Surrogate-model predictions

Au in interstitial configuration [+3] in tetragonal ZrO2 was studied in surrogate r2SCAN, where its diffusion barrier equals 2.23 eV.
Within estimated HSE06, the nearest-neighbour pair of one Se atom in place of a host O atom and the Li-on-Al substitution in α-Al2O3 is found to have a binding energy (positive if they attract) (between neutral defects) of 3.49 eV.